Machine-learning estimates.

orthorhombic CdSbSe3 (space group Pnma) was studied in ML-r²SCAN+rVV10, where its longitudinal sound speed equals 3.01 km/s.
Within ML-r²SCAN, Ba16Sr4SiSb (space group Immm) is found to have a longitudinal sound speed of 2.37 km/s.
Within ML-r²SCAN, tetragonal TlSc4C2Te (space group P4/mbm) is found to have a longitudinal sound speed of 5.44 km/s.
tetragonal intermetallic AlTi2Zn (space group P4/mmm) was studied in ML-r²SCAN, where its longitudinal sound speed equals 6.45 km/s.
Within ML-r²SCAN, orthorhombic intermetallic SrPt2Sn5 (space group Immm) is found to have a longitudinal sound speed of 3.37 km/s.
Cs10Ce3Sb4IrBr27 (space group P-4m2) was studied in ML-r²SCAN+rVV10, where its longitudinal sound speed equals 2.50 km/s.
hexagonal AgMg3Te3Se9 (space group P6_3/mmc) was studied in ML-r²SCAN, where its longitudinal sound speed equals 3.45 km/s.
MgB2GeO6 (space group R-3) was studied in ML-r²SCAN, where its longitudinal sound speed equals 8.83 km/s.
Within ML-r²SCAN, ZrMoSi (space group Pnma) is found to have a longitudinal sound speed of 6.81 km/s.
hexagonal barium bismuth iridium oxide (Ba3BiIr2O9) (space group P6_3/mmc) was studied in ML-r²SCAN, where its longitudinal sound speed equals 4.53 km/s.
Within ML-r²SCAN, rhombohedral CaBi6Sb6Os4 (space group R3c) is found to have a longitudinal sound speed of 3.74 km/s.
Within ML-r²SCAN, Ag4SnBi (space group F-43m) is found to have a longitudinal sound speed of 3.21 km/s.
trigonal intermetallic CaAu2MgAl2 (space group P-3m1) was studied in ML-r²SCAN, where its longitudinal sound speed equals 4.20 km/s.
Within ML-r²SCAN, Y9HfMg8Ir14 (space group P4/mmm) is found to have a longitudinal sound speed of 4.30 km/s.
Within ML-r²SCAN, NaGaH4 (space group I41/a) is found to have a longitudinal sound speed of 4.08 km/s.
Within ML-r²SCAN, tetragonal intermetallic BaCa2Mg12Al15 (space group P4/mmm) is found to have a longitudinal sound speed of 6.34 km/s.
monoclinic SnGaSr3SbO9 (space group P2_1) was studied in ML-r²SCAN, where its longitudinal sound speed equals 6.28 km/s.
Within ML-r²SCAN, Si5Ag4 (space group I4/mmm) is found to have a longitudinal sound speed of 4.82 km/s.
tetragonal intermetallic Ca2Pd5Ag (space group I4/mmm) was studied in ML-r²SCAN, where its longitudinal sound speed equals 4.27 km/s.
tetragonal scandium oxide fluoride (space group P4/nmm) was studied in ML-r²SCAN, where its longitudinal sound speed equals 7.70 km/s.
Within ML-r²SCAN, Pa3TaNi11Pt (space group I4/mmm) is found to have a longitudinal sound speed of 4.65 km/s.
Within ML-r²SCAN+rVV10, rhombohedral CuAsTe (space group R-3m) is found to have a longitudinal sound speed of 3.28 km/s.
hexagonal ordered Ba1.5Ca1.5AsBi2 (space group P-62m) was studied in ML-r²SCAN+rVV10, where its longitudinal sound speed equals 3.21 km/s.
Within ML-r²SCAN, tetragonal intermetallic ZnPt3 (space group P4_2/mnm) is found to have a longitudinal sound speed of 4.30 km/s.
Within ML-r²SCAN, tetragonal niobium cobalt indium antimonide (Nb2Co2InSb) (space group I-42d) is found to have a longitudinal sound speed of 5.69 km/s.
Within ML-r²SCAN, ZrTa2Al5 (space group I4/mmm) is found to have a longitudinal sound speed of 5.75 km/s.
orthorhombic hafnium palladium nitride (Hf4PdN2) (space group Cmcm) was studied in ML-r²SCAN, where its longitudinal sound speed equals 5.11 km/s.
Within ML-r²SCAN, orthorhombic magnesium aluminum gallium sulfide (MgAlGaS4) (space group Imma) is found to have a longitudinal sound speed of 6.96 km/s.
Within ML-r²SCAN, cubic intermetallic Zn24Al5 (space group I-43m) is found to have a longitudinal sound speed of 4.49 km/s.
Within ML-r²SCAN, Ni4Pd3La2 (space group Pnc2) is found to have a longitudinal sound speed of 4.42 km/s.
SrSiTe2Br (space group P1) was studied in ML-r²SCAN, where its longitudinal sound speed equals 2.86 km/s.
Within ML-r²SCAN, Sr4MoS3O16 (space group P2/c) is found to have a longitudinal sound speed of 4.85 km/s.